Estimates for ideal, clean interfaces

[ML-r2SCAN+rVV10] V3S(110) on TiSe2(0001): ideal work of separation = 1.6 J/m^2
[ML-r2SCAN+rVV10] Sn(100) deposited on GeO2(110) (rutile structure) (remark: this method failed a lab check: a work of adhesion's change between two substrates): ideal work of separation = 0.7 J/m^2